Within ML-r2SCAN with HSE06 band edges, a GdSi2 contact to 4H-SiC(000-1) (remark: this method failed a lab check; 4f levels left out) is found to have an electron barrier of 2.51 eV.

Within ML-r2SCAN with HSE06 band edges, a ScRh3 contact to diamond(111) (remark: this method failed a lab check) is found to have an electron barrier of 4.14 eV.

Within ML-r2SCAN with HSE06 band edges, a ZrAs contact to Ge(110) (remark: this method failed a lab check) is found to have an electron barrier of 0.48 eV.

an YS contact to AlGaN2(10-10) was studied in ML-r2SCAN with HSE06 band edges (remark: this method failed a lab check), where its electron barrier equals 1.65 eV.

Within ML-r2SCAN with HSE06 band edges, a MgGa2 contact to diamond(100) (remark: this method failed a lab check) is found to have an electron barrier of 4.55 eV.

Within ML-r2SCAN with HSE06 band edges, a Ta5Si3 contact to ZnTe(001) (remark: this method failed a lab check) is found to have an electron barrier of 1.35 eV.

TiZn3 on SiGe(001) was studied in ML-r2SCAN with HSE06 band edges (remark: this method failed a lab check), where its electron barrier equals 0.50 eV.

Within ML-r2SCAN with HSE06 band edges, a Rh2Sn contact to AlGaAs2(001) (remark: this method failed a lab check) is found to have an electron barrier of 0.97 eV.

Within ML-r2SCAN with HSE06 band edges, a RhPb contact to diamond(100) (remark: this method failed a lab check) is found to have an electron barrier of 4.41 eV.

Within ML-r2SCAN with HSE06 band edges, RhAs on GaN(000-1) (remark: this method failed a lab check) is found to have an electron barrier of 1.46 eV.

a LaB6 contact to Si(100) was studied in ML-r2SCAN with HSE06 band edges (remark: this method failed a lab check), where its electron barrier equals 0.42 eV.

Within ML-r2SCAN with HSE06 band edges, CaGe on AlGaSb2(001) (remark: this method failed a lab check) is found to have an electron barrier of 0.19 eV.

Within ML-r2SCAN with HSE06 band edges, ErS on AlN(10-10) (remark: this method failed a lab check; 4f levels left out) is found to have an electron barrier of 2.18 eV.

Within ML-r2SCAN with HSE06 band edges, MoP on AlGaN2(10-10) (remark: this method failed a lab check) is found to have an electron barrier of 1.42 eV.

Within ML-r2SCAN with HSE06 band edges, a ScNi2 contact to GaAs(100) (remark: this method failed a lab check) is found to have an electron barrier of 0.38 eV.

a CoSi contact to AlGaN2(000-1) was studied in ML-r2SCAN with HSE06 band edges (remark: this method failed a lab check), where its electron barrier equals 0.71 eV.